* Be19SiS19 (I4mm): ML-vdW-DF3-opt2 predicted band gap Eg 0.79 eV